Rough figures, taken from calculations and perturbed at random

| formula | case | method | complex binding energy for neutral pair from neutral constituents (energy cost of separating the pair) [eV] |
|---|---|---|---|
| Si-I | B–Ni complex (B_Si–Ni_i) | approximate HSE | 0.52 |